Properties predicted by machine learning for real and hypothetical materials

| Crystal | Space group | Case | Functional | ΔE for site exchange of a nearby atom pair [eV] |
|---|---|---|---|---|
| Pd$_2$Te$_7$ | R-3 | single Te ↔ Pd site swap, charge: 0 | ML-r2SCAN meta-GGA | 1.43 |